Estimates from a network trained on simulations for real and hypothetical materials (not first-principles results):

ML-DFT-r2SCAN run on S6N in R-3m finished: vibrational Helmholtz energy A_vib at 100 K = 49.5 meV/atom
ML-r2SCAN+rVV10 run on CoGeTe3 in R-3 finished: vibrational Helmholtz energy A_vib at 100 K = 21.4 meV/atom
ML-DFT-r2SCAN run on HfSnO4 in I41/a finished: vibrational Helmholtz energy A_vib at 100 K = 66.8 meV/atom
ML-r2SCAN+U run on LaScO3 in Pnma finished: vibrational Helmholtz energy A_vib at 100 K = 56.2 meV/atom
ML-DFT-r2SCAN run on La3NbO7 in Cmc21 finished: vibrational Helmholtz energy A_vib at 100 K = 52.4 meV/atom
ML-r2SCAN+rVV10 run on Cu2CdSnTe2O2 in Fmm2 finished: vibrational Helmholtz energy A_vib at 100 K = 26.5 meV/atom
ML-DFT-r2SCAN run on cesium silver sulfide (CsAg3S2) in C2/m finished: vibrational Helmholtz energy A_vib at 100 K = 10.1 meV/atom
ML-DFT-r2SCAN run on YNiSb in F-43m finished: vibrational Helmholtz energy A_vib at 100 K = 23.9 meV/atom
ML-r2SCAN+rVV10 run on lanthanum scandium antimonide (LaScSb) in I4/mmm finished: vibrational Helmholtz energy A_vib at 100 K = 17.2 meV/atom
ML-DFT-r2SCAN run on FePd in P4/mmm finished: vibrational Helmholtz energy A_vib at 100 K = 26.2 meV/atom
ML-r2SCAN+U run on GdGe2O5 in Pbam finished: vibrational Helmholtz energy A_vib at 100 K = 67.7 meV/atom
ML-DFT-r2SCAN run on ZnFe4As4S in Immm finished: vibrational Helmholtz energy A_vib at 100 K = 32.4 meV/atom
ML-r2SCAN+rVV10 run on C16H14K2Ag6O5 in C2 finished: vibrational Helmholtz energy A_vib at 100 K = 165.7 meV/atom
ML-r2SCAN+U run on barium neptunium plutonium oxide (Ba3NpPu2O9) in P-3m1 finished: vibrational Helmholtz energy A_vib at 100 K = 40.0 meV/atom
ML-DFT-r2SCAN run on lithium indium oxide (LiInO2) in Pnma finished: vibrational Helmholtz energy A_vib at 100 K = 63.3 meV/atom
ML-r2SCAN+U run on lanthanum gallium oxide (LaGaO3) in Pnma finished: vibrational Helmholtz energy A_vib at 100 K = 56.3 meV/atom
ML-DFT-r2SCAN run on hafnium lead oxide (HfPbO4) in P1 finished: vibrational Helmholtz energy A_vib at 100 K = 58.0 meV/atom
ML-r2SCAN+U run on praseodymium molybdenum oxide (Pr2Mo2O7) in I4_1/a finished: vibrational Helmholtz energy A_vib at 100 K = 58.6 meV/atom
ML-r2SCAN+rVV10 run on Ag3(RuO3)2 in P-1 finished: vibrational Helmholtz energy A_vib at 100 K = 53.4 meV/atom
ML-DFT-r2SCAN run on Sn4H7C4SN3O in P21/c finished: vibrational Helmholtz energy A_vib at 100 K = 156.4 meV/atom
ML-DFT-r2SCAN run on barium lanthanum hydride (Ba3LaH9) in P3m1 finished: vibrational Helmholtz energy A_vib at 100 K = 108.5 meV/atom
ML-DFT-r2SCAN run on La4CrOS6 in Cm finished: vibrational Helmholtz energy A_vib at 100 K = 29.8 meV/atom
ML-DFT-r2SCAN run on La2CuSe4 in P21/c finished: vibrational Helmholtz energy A_vib at 100 K = 15.6 meV/atom
ML-DFT-r2SCAN run on NaNdSiO4 in Pnma finished: vibrational Helmholtz energy A_vib at 100 K = 71.7 meV/atom
ML-DFT-r2SCAN run on BaAg2MnSeTe3 in P1 finished: vibrational Helmholtz energy A_vib at 100 K = 5.9 meV/atom
ML-DFT-r2SCAN run on Na3FeCu3Sb3S6 in Pna2_1 finished: vibrational Helmholtz energy A_vib at 100 K = 24.5 meV/atom
ML-r2SCAN+rVV10 run on Hf5In9As3P6 in F-43m finished: vibrational Helmholtz energy A_vib at 100 K = 24.2 meV/atom
ML-r2SCAN+rVV10 run on BiCaSe2I in C2/m finished: vibrational Helmholtz energy A_vib at 100 K = 11.9 meV/atom
ML-DFT-r2SCAN run on tantalum aluminum oxide (TaAlO5) in P4/n finished: vibrational Helmholtz energy A_vib at 100 K = 77.9 meV/atom
ML-DFT-r2SCAN run on Na2Ge2O5 in Ima2 finished: vibrational Helmholtz energy A_vib at 100 K = 67.1 meV/atom
ML-DFT-r2SCAN run on ordered CdSe0.75S0.25 in I-42m finished: vibrational Helmholtz energy A_vib at 100 K = 16.5 meV/atom
ML-DFT-r2SCAN run on K2Rb4CuSi2O8 in P1 finished: vibrational Helmholtz energy A_vib at 100 K = 54.3 meV/atom